These calculated values have been blurred a little, so none is exact

Compound & Symmetry & Case & Functional & Remark & Result \\
\hline
monoclinic HfO2 & P21/c & Si_Hf-N_i complex & approximate HSE06 & - & charge transition level (+2/+1) below the conduction band minimum 3.7 eV \\
zinc-blende InP & - & nearest-neighbor pair of S substituting for P and substitutional S on the P sublattice & approximate HSE06 & - & pair binding energy for a Fermi level at the conduction band's bottom -0.75 eV \\
HfZrO4 & Pc & Y atom occupying a Zr site paired with a missing O atom, an ordered alloy & approximate HSE06 & - & binding energy with pair and constituents neutral 3.91 eV \\
Y3Al5O12 & - & +4 state of diffusing Zr interstitials, garnet & approximate HSE06 & In r2SCAN a form with the displaced host atom further from the guest, or the host further rearranged, lies up to 0.2 eV below the lowest compact form & migration barrier (in all three dimensions) 2.46 eV \\
cubic BAs & - & complex of substitutional Si on the As sublattice and an As vacancy & approximate HSE06 & Si_As–v_As(-1) can rearrange into a lower defect; v_As(0) can rearrange into a lower defect & binding energy associated with Si_As(-1) + v_As(0) → Si_As–v_As(-1) 0.36 eV \\
zinc-blende ZnS & - & vacancy on the S sublattice and a vacancy on the Zn sublattice side by side & approximate HSE06 & - & binding energy, neutral complex from neutral partners 4.02 eV \\
rhombohedral perovskite LaAlO3 & - & first-neighbour pair formed by a vacancy on the O sublattice and the O vacancy & approximate HSE06 & - & neutral binding energy 0.45 eV \\
wurtzite ZnO & P63mc & F on O's site next to a vacancy of Zn & approximate HSE06 & - & binding energy at E_F = the valence band's top 0.5 eV \\
4H-SiC & - & Be_Si-S_C complex & approximate HSE06 & - & Fermi-level-dependent binding energy at the valence band's top 2.16 eV \\
Si-I & - & first-neighbour pair formed by an empty Si lattice site and B substituting for Si & approximate HSE06 & - & binding energy (positive if they attract) (B_Si(-1) + v_Si(+2) → B_Si–v_Si(+1)) 0.87 eV \\
β-Si3N4 & P63/m & B at a Si site paired with Ti in place of one Si atom & approximate HSE06 & - & 0/-1 charge-state transition energy above the VBM 0.43 eV \\
Si2N2O & Cmc21 & vanadium migration by the interstitial mechanism, orthorhombic, charge +2, unpaired electrons: 3 & approximate r2SCAN & - & migration energy along [0 0 1] 0.68 eV \\